Estimates, from a fitted model

For each compound: ML-estimated bulk modulus K [gigapascals]; ML-estimated enthalpy of formation from the elements [eV/atom]; ML-estimated volume per atom [Å³ per atom]; ML-estimated thermal conductivity [W/(m K)]
Ti₀.₉₃Mo₀.₀₇, 110 -0.02 17.3 12.5
N2O50, 9 0.09 14.5 1.77
PbICl, 25 -0.9 31 0.500
Pt₅YSb, 180 -0.73 17.4 15.1
Ni₁₀Sc₁₁, 110 -0.48 16.0 62
Cu₃NdK, 33 -0.05 24 26.3
Na2MnBr4, 21 -1.6 28 0.89
SbLi, 29 -0.44 22 6.8
LuCu₃.₇₁P₈.₂₉, 90 -0.40 16.7 2.67
nickel bromate, 32 -0.25 14.0 2.98
ScY₃S₆, 75 -2.3 23 1.98
Lu₅La, 44 -0.09 31 11.2
SrCuNiAs3F13, 38 -2.4 14.4 1.04
Cs(RhSb3)4, 90 -0.37 25 3.28
K3Sr2BiO5, 46 -2.1 19.5 1.19
Br₂.₉₉GaI₀.₀₁O₉, 26 -0.33 14.8 1.88
Pd₄DySb₁₂, 80 -0.42 24 6.0
K₂SBr₆, 16 -0.9 31 0.71
CdTl₃Li₃C₁₄O₁₆, 32 -1.0 13.3 1.81
PdN2, 130 0.36 10.3 60
GaTmO₃, 190 -3.1 11.7 7.3
Ti₀.₇₄V₀.₂₆, 110 0.00 16.5 14.3
Pd₃Na₂S₄, 50 -0.70 19.0 2.76
Sb₀.₆Al₀.₄HO₂, 42 -1.8 11.4 2.27
CsAsPbO₄, 28 -1.7 19.4 1.06
cubic Ce₀.₉₁Bi₀.₀₉O₁.₈₈₅ (Fm3̄m), 190 -3.6 13.8 7.1
Mo₂Sc, 170 -0.06 18.0 36.2
Zn₄C, 90 0.14 14.0 15.6
Pd₁₀In₂₁Ca₄, 80 -0.57 21 30.9
S3P, 10 -0.24 25 3.54
SnCr₂Te₄, 43 -0.35 27 1.21
ScP₃, 80 -0.8 17.2 8.4